ML estimates for materials that may not exist (not simulated directly):

[ML-r2SCAN+rVV10] triclinic TlPb4YTh6Cl36 in No. 1: bulk modulus K = 17.9 GPa